Machine-learning estimates (not first-principles results):

Formula	Theory	Remark	E-modulus [GPa]
amorphous Nb93Mo7 oxide	ML-r2SCAN+rVV10	a learned potential made the glass	62